Estimates, from a fitted model

# ML-estimated smallest direct gap [eV]; ML-estimated formation enthalpy [eV per atom]; ML-estimated static dielectric constant; ML-estimated fundamental gap [eV]
Ba0.18Sr0.82TiO3 3.72 -3.46 500 3.32
LaZr9N13 1.71 -1.79 50 1.76
CaO3Re 1.64 -2.39 27.7 1.12
Na7VAs4 1.11 -0.57 11.8 0.73
Ba0.86Eu2.14Ag2Sn2S8 2.19 -1.26 14.1 2.07
AgIn0.9Sn0.1H2 2.32 0.12 17.6 1.98
P2PdC2 1.99 0.25 9.4 1.62
Ba0.9Sr0.1GeO3 5.42 -2.63 10.7 4.75
CuH10C4S2BrN2 2.74 -0.14 4.34 2.63
Ge0.8Sn0.2S 1.47 -0.39 26.7 1.45
ZrNF 3.60 -2.80 18.8 3.14
KReBr4O2 2.15 -1.14 6.8 2.02
Si0.2Ge0.8S2 3.59 -0.54 7.7 3.37
Ge3P3Ir 1.61 -0.44 20.1 1.30
Rh(SiP)3 1.79 -0.52 18.4 1.68
La1.1Bi0.9S3 1.39 -1.47 45.7 1.03
SnTe0.89Se0.11 0.03 -0.31 148 0.22
Sb1.9Sn0.1Se3 (Pnma) 1.11 -0.26 87 1.08
Br2Te2Zn3 2.88 -0.82 8.9 2.84
KDySrSe3 3.33 -2.08 11.0 3.08
GeO 3.17 -1.41 14.2 1.97
RbAgTe 1.40 -0.70 9.7 1.40
BrCl5 (Cmc21) 3.42 -0.13 3.65 2.88
GeTe0.2Se0.8 0.44 -0.26 72 0.75